Predictions of a model fitted to DFT (not calculations).

crystal; functional; remark; ideal work of separation with unrelaxed surfaces [J m-2]
crystalline HfAg on amorphous Al2O3; ML-DFT-r2SCAN; a learned potential made the glass; 2.62
largely disordered PtTi/Al2O3 gate stack; ML-DFT-r2SCAN; a learned potential made the glass; 3.52
Ni3Nb on amorphous Al2O3 with 7 O/nm² between them; ML-DFT-r2SCAN; a learned potential made the glass; 2.40
Au3Mg on amorphous Al2O3; ML-DFT-r2SCAN; a learned potential made the glass; 1.32
Sn3Co/SiO2 gate stack; ML-DFT-r2SCAN; a learned potential made the glass; 0.04
crystalline Ag3W on amorphous ZrO2; ML-DFT-r2SCAN; a learned potential made the glass; 1.27
Bi3Nb/HfO2 gate stack; ML-DFT-r2SCAN; a learned potential made the glass; 0.24
crystalline HfAlC2 on amorphous ZrO2 with 2 O/nm² between them; ML-DFT-r2SCAN; a learned potential made the glass; 4.18
AlZr on amorphous SiO2; ML-DFT-r2SCAN; a learned potential made the glass; 1.51
Ti3Os on amorphous SiO2; ML-DFT-r2SCAN; a learned potential made the glass; 3.02
crystalline W3TaN4/HfO2 gate stack, with 7 interfacial O atoms per nm²; ML-DFT-r2SCAN; a learned potential made the glass; 4.09
crystalline YZrN2 on amorphous ZrO2; ML-DFT-r2SCAN; a learned potential made the glass; 2.64
CrRh/HfSiO4 gate stack; ML-DFT-r2SCAN; a learned potential made the glass; 1.28
crystalline NbRh/HfO2 gate stack; ML-DFT-r2SCAN; a learned potential made the glass; 3.30
Ag3Al/Al2O3 gate stack; ML-DFT-r2SCAN; a learned potential made the glass; 0.89
Re3La/Al2O3 gate stack, with 7 interfacial O atoms per nm²; ML-DFT-r2SCAN; a learned potential made the glass; 2.38
largely disordered AlHf/ZrO2 gate stack, with 2 interfacial O atoms per nm²; ML-DFT-r2SCAN; a learned potential made the glass; 3.76
Os3Ta/SiO2 gate stack; ML-DFT-r2SCAN; a learned potential made the glass; 1.37
Al3Rh/ZrO2 gate stack; ML-DFT-r2SCAN; a learned potential made the glass; 2.08
crystalline Fe3TaN4 on amorphous Al2O3; ML-DFT-r2SCAN; a learned potential made the glass; 1.47
crystalline MoTi on amorphous SiO2; ML-DFT-r2SCAN; a learned potential made the glass; 2.87
largely disordered Ru3Sr/ZrO2 gate stack, with 4.5 interfacial O atoms per nm²; ML-DFT-r2SCAN; a learned potential made the glass; 3.27
AuCo/Al2O3 gate stack, with 7 interfacial O atoms per nm²; ML-DFT-r2SCAN; a learned potential made the glass; 2.03
Ag3Ru/Al2O3 gate stack; ML-DFT-r2SCAN; a learned potential made the glass; 0.57